Rough figures, taken from calculations and perturbed at random

approximate HSE06 run on ferroelectric orthorhombic hafnia, defect pair of Sr replacing Hf and Al replacing Hf (remark: the host may rearrange around Al_Hf–Sr_Hf(+3); the host may rearrange around Al_Hf–Sr_Hf(0)) finished: (3+/0) thermodynamic transition level above the valence band edge = 0.52 eV